These calculated values have been blurred a little, so none is exact

formula  symmetry  case  method  remark  result
silicon  -  interstitial O paired with Au at a site normally held by Si at nearest-neighbour distance  approximate HSE06  -  energy released by the reaction Au_Si(0) + O_i(0) → Au_Si–O_i(0) 0.67 eV
wurtzite GaN  -  phosphorus atom occupying a nitrogen site paired with scandium in place of one gallium atom  approximate HSE06  P_N–Sc_Ga(+6) can rearrange into a lower defect; P_N–Sc_Ga(+6) may not be converged  binding energy (positive if they attract) (P_N(+1) + Sc_Ga(0) + 5 h⁺ → P_N–Sc_Ga(+6)) 0.07 eV
β-Ga2O3  C2/m  substitutional N on the O site paired with Mg at a site normally held by Ga at nearest-neighbour distance  approximate HSE06  -  pair binding energy at total charge 0 0.26 eV
monoclinic HfO2  -  S on O's site next to Ta on Hf's site  approximate HSE06  a level of S_O–Ta_Hf may be missing  neutral binding energy 0.15 eV
wurtzite AlN  -  Be on Al's site next to a vacancy of N  approximate HSE06  -  neutral-state association energy 4.74 eV